# Neural-network predictions for real and hypothetical materials (not simulated directly)

| formula | symmetry | case | theory | remark | result |
|---|---|---|---|---|---|
| YZn3 | Pm-3m | (100) surface | ML-r²SCAN | - | electron work function 3.94 eV |
| Ta5Si3 contact to SiGe (100) | - | - | ML-r2SCAN with HSE06 band edges | this method failed a lab check | Ec − EF at the interface 0.65 eV |